Estimated by a model fitted to DFT

[surrogate HSE06] monoclinic HfO2, K_Hf-O_i pair: binding energy of the complex formed via K_Hf(-1) + O_i(0) → K_Hf–O_i(-1) = 1.57 eV
[estimated HSE06] bixbyite In2O3, nearest-neighbour pair of the O_i defect and Be on the In sublattice: binding energy in the neutral charge state = 1.43 eV